Approximate values from a learned model (not first-principles results).

CaBe2Ge2O7 [Pmn21] | ML-r2SCAN meta-GGA | largest energy harvesting figure of merit e31,f²/ε: 3.2 GPa